orthorhombic Nd1 Ni1 Sc1 (Pnma, No. 62)
functional: ML-r2SCAN+rVV10
formation energy: -0.24 eV per atom

C2SeS2O2 (Cmcm)
functional: ML-r2SCAN+rVV10
formation energy: -0.22 eV per atom

orthorhombic As2 Pt1 Sr1 (Cmcm, No. 63)
functional: ML-DFT-r2SCAN
formation energy: -0.91 eV per atom

orthorhombic As2 La3 Sb1 (Immm, No. 71)
functional: ML-r2SCAN+rVV10
formation energy: -1.72 eV per atom